ML-r2SCAN predicts that Ni₁₇Cu₃AlSc₁₈Tm₂ (Pmmm, No. 47) has a second-order elastic constant C44 of 44.3 GPa. ML-r2SCAN+U predicts that WSr₂F₈ (C2/m, No. 12) has a Young's modulus E of 54 GPa. ML-r2SCAN predicts that KTe₃O₆F (R3̄, No. 148) (temperature: 300 K) has a phonon frequency at which cumulative κ_lat reaches 90% of the total of 235 cm-1. ML-r2SCAN gives RbCsSbF₅ (Cmcm, No. 63) an electron DOS mass mde of 1.91 m₀.